Sc8TeSe3S4 (space group R-3m) | ML-r2SCAN | position of the reflectivity dip: 419 nm
Ba2GaAsP (space group Pmmn) | ML-r2SCAN+rVV10 | position of the reflectivity dip: 590 nm
SnOs2Ba2 (space group C2/c) | ML-r2SCAN | position of the reflectivity dip: 508 nm
Zn4Ca2Ba (space group Immm) | ML-r2SCAN | position of the reflectivity dip: 502 nm